Surrogate-model predictions

Task: estimate the ML-DFT-r2SCAN result for Va_C-mediated H_C diffusion in 3C-silicon carbide in F4̄3m (charge state -1).
Answer: migration barrier 3.33 eV

Q: What does ML-DFT-r2SCAN give for interstitial Sn (Snᵢ) diffusion in tetragonal zirconia in P4₂/nmc (charge state +4)?
A: The migration barrier is 2.61 eV.